{"compound": "(1 1 0)-oriented cubic Si2FeAl surface", "space_group": "Fm-3m", "method": "ML-DFT (r2SCAN)", "vacuum work function [eV]": 4.49}
{"compound": "amorphous SiO2/HfO2 with an oxide layer of 75% Y and 25% Sr", "method": "ML-DFT (r2SCAN)", "remark": "a learned potential made the glass; this method failed a lab check; the HfO2 is largely crystalline", "V_t shift [V]": -0.636}
{"compound": "hexagonal HfNi6Al4", "space_group": "P-6m2", "system": "neutral vacant nickel site, Ni-rich", "method": "ML-DFT (r2SCAN)", "energy of formation [eV]": 1.39}
{"compound": "monoclinic LuBi3Te6", "space_group": "P21/m", "system": "tellurium on the bismuth site, in the growth that favours it most", "method": "ML-r2SCAN+rVV10 with HSE06 band edges", "remark": "further charges may be stable", "midgap formation energy [eV]": 0.90}
{"compound": "I41/amd YSi2(103) on I-42m Cu2ZnSiTe4(110)", "method": "ML-r2SCAN+rVV10 with HSE06 band edges", "remark": "this method failed a lab check", "n-type Schottky barrier [eV]": 0.48}
{"compound": "(2 2 3)-oriented monoclinic AuBi2Sb2 surface", "space_group": "C2/m", "method": "ML-r2SCAN+rVV10", "surface energy per unit area [J/m2]": 0.52}
{"compound": "KBeScTe3", "space_group": "Cmcm", "method": "ML-DFT (r2SCAN)", "remark": "without LO-TO splitting", "highest Γ-point phonon frequency [cm⁻¹]": 464}
{"compound": "triclinic Ag2PbPuCl8", "space_group": "P-1", "method": "ML-r2SCAN+rVV10", "m_h* [m0]": 2.25}
{"compound": "P4/nmm NdOCl(001) on Imma Zn2SnO4(101) [spinel (111)]", "method": "ML-r2SCAN+rVV10", "remark": "this method failed a lab check", "work of separation [J/m2]": 0.56}
{"compound": "monoclinic La5HfTa3Ti2O21", "space_group": "C2", "method": "ML-hybrid DFT (HSE06)", "predicted band gap [eV]": 4.82}
{"compound": "ScPtSb(110) covered by Ba3V2O8(01-12)", "method": "ML-r2SCAN+rVV10 with HSE06 band edges", "valence band lineup (film measured from the substrate) [eV]": -4.57}
{"compound": "tetragonal K3Sr4Zn2Ga14Ni6", "space_group": "P4/nmm", "method": "ML-DFT (r2SCAN)", "plasma energy [eV]": 3.37}